ML-r2SCAN meta-GGA predicts that Y11Pt4Ga9 [Cmmm] has a predicted energy band gap of 0.00 eV.
ML-r²SCAN+rVV10 predicts that C15H9Br2NO3 [P-1] has a predicted energy band gap of 2.40 eV.
ML-r2SCAN meta-GGA gives CaZrV2O8 [P-3m1] a predicted energy band gap of 3.28 eV.
ML-r2SCAN meta-GGA gives SiMo3O8 [P3m1] a predicted energy band gap of 1.10 eV.